Approximate values from a learned model for real and hypothetical materials (not calculations)

We ran ML-DFT-r2SCAN on Zr3Si on a-ZrO2 (remark: a learned potential made the glass; this method failed a lab check) and found that its effective work function is 3.69 eV. When a neutral N vacancy in ZnBe3Mo4N8 (space group R3m) (N-rich) is calculated with ML-DFT-r2SCAN, the formation energy is 2.28 eV.